Surrogate-model predictions

HfO2, Cd on the Hf site paired with a Hf vacancy carrying total charge -6, monoclinic / ML-estimated r2SCAN / migration barrier: 2.34 eV
zinc-blende ZnTe, Pt on interstitial sites [0] / surrogate r2SCAN / activation energy for migration: 0.63 eV
ZrO2 (space group P21/c), Fe_Zr-V_Zr pair in charge state -4, monoclinic / ML-predicted r2SCAN / kinetic barrier to long-range diffusion: 2.44 eV
Cu2O (space group Pn-3m), interstitial Au diffusion, cuprite, charge +1 / surrogate r2SCAN / migration barrier: 0.55 eV
MgO, Fe_int, q = +3, rock-salt / ML-HSE06 / migration enthalpy: 0.79 eV
zinc-blende GaSb, Zr_i(+1) / ML-r2SCAN / migration barrier: 1.71 eV
zircon, ZrSiO4, Ga_int in the +3 charge state / ML-predicted HSE06 / migration energy: 0.37 eV
Y2O3 (space group Ia-3), migration of interstitial sulfur, bixbyite, charge -2 / estimated r2SCAN / migration barrier: 1.73 eV